These calculated values have been blurred a little, so none is exact

approximate HSE06 run on c-Si, P_Si-v_Si complex finished: association energy for (P_Si–v_Si)[+1] from P_Si[+1] + v_Si[0] (energy released on pairing) = 1.1 eV
approximate HSE06 run on B4 ZnO, Sn_Zn-v_Zn complex finished: association energy for neutral defects (energy released on pairing) = 5.09 eV
approximate HSE06 run on wurtzite AlN, Ca_Al-Ca_Al complex finished: association energy for (Ca_Al–Ca_Al)[-1] from Ca_Al[-1] + Ca_Al[0] (energy released on pairing) = 0.32 eV
approximate HSE06 run on 4H-SiC (P63mc), B on Si's site next to vanadium (V, which isn't a vacancy) on Si's site finished: association energy for neutral defects (energy released on pairing) = 0.86 eV
approximate HSE06 run on InGaZnO4 (P2/m), Si on Ga's site next to interstitial O, an ordered alloy finished: association energy for (Si_Ga–O_i)[+2] from Si_Ga[+1] + O_i[+1] (energy released on pairing) = -0.35 eV
approximate HSE06 run on m-HfO2, N_O-H_i complex finished: association energy for neutral defects (energy released on pairing) = 5.01 eV
approximate HSE06 run on HfSiO4 (I41/amd), B on Si's site next to Ti on Hf's site finished: association energy for Fermi energy at the conduction band edge (energy released on pairing) = -0.03 eV
approximate HSE06 run on c-BN, O_N-H_i complex finished: association energy for (O_N–H_i)[+2] from O_N[+1] + H_i[+1] (energy released on pairing) = -0.85 eV
approximate HSE06 run on 2H-WS2, Mo_W-v_S complex finished: association energy for Fermi energy at mid-gap (energy released on pairing) = -0.03 eV
approximate HSE06 run on sinoite (Si2N2O), F_O-H_i complex finished: association energy for (F_O–H_i)[-2] from F_O[-1] + H_i[-1] (energy released on pairing) = 0.46 eV
approximate HSE06 run on alpha-Al2O3, F_O-Y_Al complex finished: association energy for (F_O–Y_Al)[-1] from F_O[-1] + Y_Al[0] (energy released on pairing) = 1.6 eV
approximate HSE06 run on rhombohedral AlLaO3, Ca_La-Ca_La complex finished: association energy for (Ca_La–Ca_La)[-1] from Ca_La[-1] + Ca_La[0] (energy released on pairing) = 0.06 eV
approximate HSE06 run on zinc-blende GaAs (F-43m), Cu on Ga's site next to interstitial Li finished: association energy for neutral defects (energy released on pairing) = 2.14 eV
approximate HSE06 run on beta-Si3N4, P_Si-Si_N complex (remark: P_Si–Si_N(0) can rearrange into a lower defect; P_Si–Si_N can rearrange into a lower defect) finished: association energy for (P_Si–Si_N)[0] from P_Si[+1] + Si_N[-1] (energy released on pairing) = 2.71 eV
approximate HSE06 run on baddeleyite (ZrO2), Sc_Zr-H_i complex finished: association energy for (Sc_Zr–H_i)[+1] from Sc_Zr[0] + H_i[+1] (energy released on pairing) = 0.49 eV
approximate HSE06 run on β-Ga2O3 (C2/m), In_Ga-Sn_Ga complex finished: association energy for neutral defects (energy released on pairing) = 0.05 eV